Q: What does ML-r²SCAN give for tetragonal ZnPtRhTi (space group I-4m2)?
A: The αs (opaque sample) is 42.1 %.

Task: estimate the ML-r²SCAN result for hexagonal Al3CoSc3Si2 (space group P-62m).
Answer: degree of spin polarization of the current 19 %

Task: estimate the ML-r²SCAN shifted to the HSE06 gap result for triclinic Al3Nb2CaN7 (space group P1).
Answer: double refraction for 589 nm light 0.096

Q: What does ML-r²SCAN+U give for Cd3Zn2V4O14F2 (space group C2/m)?
A: The vibrational energy at 0 K is 66.5 meV atom⁻¹.

Q: What does ML-r²SCAN give for orthorhombic Ga2AuY (space group Cmcm)?
A: The reflectivity at 450 nm is 55.9 %.

Task: estimate the ML-r²SCAN result for cubic FeMnNbCr (space group F-43m).
Answer: universal anisotropy factor AU 0.260

Task: estimate the ML-r²SCAN result for monoclinic MoCoInTi2Ta7 (space group C2/m).
Answer: L* 79.8

Q: What does ML-r²SCAN+rVV10 give for TiAl(101) deposited on diamond-structured C(110)?
A: The vertical distance across the interface is 1.81 Å.

Q: What does ML-r²SCAN+rVV10 give for an I-42d AgAlTe2(110)/P4/mmm MnPt(101) junction?
A: The closest atomic contact across the interface is 2.48 Å.

Q: What does ML-r²SCAN+rVV10 give for NaCaAgCl4 (space group Imma)?
A: The electron mass parallel to the c-axis is 0.45 m0.

Q: What does ML-r²SCAN+U give for orthorhombic GaLaO3 (space group Pnma)?
A: The vib. free energy (100 K) is 56.3 meV atom⁻¹.

Task: estimate the ML-r²SCAN result for tetragonal BTh (space group P4/mmm).
Answer: cohesion energy 6.27 eV/atom